At the ML-r2SCAN level, Li<sub>3</sub>S<sub>3</sub>Sc (space group Pnma) shows a static dielectric constant of 13.4.